Surrogate-model predictions

Q: What does ML-estimated HSE give for the Cu_i–Y_Zn complex in ZnO?
A: The binding energy (positive if they attract) (Y_Zn(+1) + Cu_i(+1) → Y_Zn–Cu_i(+2)) is -0.38 eV.

Q: What does surrogate HSE give for the Si_O–C_Ti complex in rutile (TiO2)?
A: The binding energy (positive if they attract) (between neutral defects) is 2.42 eV.

Task: estimate the ML-estimated HSE result for the Na_i–Vac_P complex in InP.
Answer: binding energy (positive if they attract) (v_P(-1) + Na_i(+1) → v_P–Na_i(0)) 0.66 eV

Task: estimate the ML-predicted HSE result for the Cl_S–Al_Mo complex in molybdenite (MoS2) (No. 194).
Answer: binding energy (positive if they attract) (Fermi level at the valence band's top) 1.02 eV